Approximate values from a learned model for real and hypothetical materials (not first-principles results):

Q: What does ML-DFT-r2SCAN give for C4AgAuN2 in Amm2?
A: The formation energy is 0.3 eV/atom.

Q: What does ML-r2SCAN+rVV10 give for Si22.6Al20O21.8N35.6 glass (remark: a learned potential made the glass)?
A: The Young's modulus is 200 GPa.

Q: What does ML-r2SCAN+rVV10 give for Ir(001) on top of Ga-terminated Ti2GaC(0001) (remark: this method failed a lab check)?
A: The work of separation is 5.1 J/m².

Task: estimate the ML-DFT-r2SCAN result for chromium (Cr) in Im-3m.
Answer: mean linear thermal expansion at 300 K 11 ppm/K

Task: estimate the ML-r2SCAN+rVV10 result for BrLiO2 in C2/m.
Answer: bulk modulus 40 GPa

Task: estimate the ML-r2SCAN, quasi-harmonic to first order result for PtAlTe in P21/c.
Answer: mean linear thermal expansion at 300 K by r2SCAN 8 10⁻⁶/K

Q: What does ML-DFT-r2SCAN give for Hg4Nb2O9 in I213?
A: The static dielectric constant is 22.

Task: estimate the ML-r2SCAN+rVV10 result for KDy2AgS4 in Cmcm.
Answer: hole mass 0.8 m_e

Task: estimate the ML-DFT-r2SCAN result for V4MoS4 in I4/m.
Answer: predicted band gap 0.0 eV

Task: estimate the ML-r2SCAN+rVV10 result for Ag(001) on Nb2C(01−11) (anti-CdI2 structure) (remark: this method failed a lab check).
Answer: work of separation 2.5 J/m²

Task: estimate the ML-DFT-r2SCAN result for K2HgS2 in C2/c.
Answer: electron effective mass 0.5 m_e

Task: estimate the ML-DFT-r2SCAN result for Ba2Sr4La2Nd4O15 in P42/mnm (remark: without LO-TO splitting).
Answer: highest zone-center phonon 619 cm-1

Task: estimate the ML-DFT-r2SCAN result for europium dicarbide (EuC2) in I4/mmm.
Answer: plasma frequency 1.5 eV

Task: estimate the ML-DFT-r2SCAN result for SrZnK5 in Immm.
Answer: formation energy 0.0 eV/atom

Task: estimate the ML-DFT-HSE06 result for the point defect Mn_{Ca} in olivine-type calcium thiosilicate (remark: further charges may be stable).
Answer: transition level above valence band (+1/0) 0.4 eV

Q: What does ML-r2SCAN+rVV10 with HSE06 band edges give for Bi(0001) on Sc2O3(110) (bixbyite structure)?
A: The electron barrier is 2.9 eV.